Estimated by a model fitted to DFT

ML-predicted HSE06 hybrid DFT run on monoclinic ZrO2 (P21/c), B on Zr's site next to interstitial Cr (remark: shallow levels aren't counted) finished: charge-state transition level (+3/+2) referenced to the VBM = 0.45 eV
estimated HSE06 hybrid DFT run on zircon-type HfSiO4, sodium–oxygen complex (Na(Hf)–O(Hf)) (remark: shallow levels aren't counted) finished: charge-state transition level (−2/−3) referenced to the VBM = 2.23 eV
estimated HSE06 hybrid DFT run on 3C-SiC (F-43m, cubic), gallium–hydrogen complex (Ga(C)–H(C)) (remark: shallow levels aren't counted) finished: charge-state transition level (−1/−2) referenced to the VBM = 2.07 eV
estimated HSE06 hybrid DFT run on zincblende CdTe (F-43m, cubic), chlorine–nitrogen complex (Cl(Te)–N(i)) (remark: shallow levels aren't counted) finished: charge-state transition level (+2/+1) referenced to the VBM = 0.08 eV